ML estimates for known or invented materials (not first-principles results).

We ran ML-DFT-r2SCAN on Ca3Ag5Al6 (space group Pmmn) and found that its plasma frequency is 3.9 eV. We ran ML-DFT-r2SCAN on Nb3N2 (space group Pbcn, #60) and found that its plasma frequency is 3.4 eV. We ran ML-r2SCAN, from the Fermi surface on Rb2SnNb3O9 (space group P3m1, #156) and found that its average plasma frequency ω_p is 3.0 eV. We ran ML-DFT-r2SCAN on Th6MnTi (space group I4/mmm, #139) and found that its plasma frequency is 3.7 eV.